Machine-learning estimates, not calculations

α-quartz SiO2 in P3221, interstitial K next to interstitial vanadium (V, which isn't a vacancy) by surrogate HSE06 => binding energy (positive if they attract) (Fermi level at the valence band's top) -1.33 eV
monoclinic HfO2, Na_Hf substitution next to Y in place of one Hf atom by ML-predicted HSE06 => energy released by the reaction Na_Hf(-1) + Y_Hf(-1) → Na_Hf–Y_Hf(-2) 0.18 eV
4H-SiC, F on the Si sublattice next to the Ga-on-C substitution by surrogate HSE06 => binding energy (Fermi level at the conduction band's bottom) 2.16 eV
monoclinic ZrO2 in P21/c, Cl_O-Fe_i pair by surrogate HSE06 => neutral complex dissociation energy 0.45 eV
α-Al2O3 in R-3c, substitutional Sr on the Al sublattice beside Cl on the O site by estimated HSE06 (remark: shallow levels aren't counted) => 0/-2 ionization level above the VBM 8.08 eV
β-Ga2O3, Cu interstitial and the Cu_i defect on neighbouring sites by surrogate HSE06 => equilibrium binding energy at the conduction band's bottom 1.11 eV
wurtzite GaN in P63mc, vacancy on the N sublattice and the Br_N substitutional defect side by side by ML-HSE06 => energy released by the reaction Br_N(+2) + v_N(+1) → Br_N–v_N(+3) -0.4 eV
wurtzite AlN, 1NN complex of Si occupying one Al site with the Nb-on-Al substitution by ML-estimated HSE06 (remark: shallow levels aren't counted) => transition level above valence band (-1/-2) 5.52 eV
InGaZnO4 in P2/m, nearest-neighbour configuration of a single Ca atom replacing In and Sc on the Ga sublattice, an ordered alloy by ML-predicted HSE06 => pair binding energy for a Fermi level at mid-gap 0.01 eV
HfZrO4 in Pc, Al_Hf-Be_i pair, an ordered alloy by estimated HSE06 => binding energy (attraction positive) for Al_Hf(-1) + Be_i(0) → Al_Hf–Be_i(-1) 0.59 eV
anatase TiO2, complex of a C_O substitution and silicon in place of one titanium atom by ML-estimated HSE06 => binding energy of the pair in charge state +4 1.32 eV